Rough figures, taken from calculations and perturbed at random

monoclinic HfO2 [P21/c], S_O substitution; approximate HSE06; ε(0/-1) measured down from the conduction band edge: -0.23 eV